A fitted model's guesses for known or invented materials

We ran ML-r²SCAN on melt-quenched amorphous HfAlSiZrOx (Hf:Al:Si:Zr = 44:38:12:6) (remark: a learned potential made the glass) and found that its ε(0) is 13.2.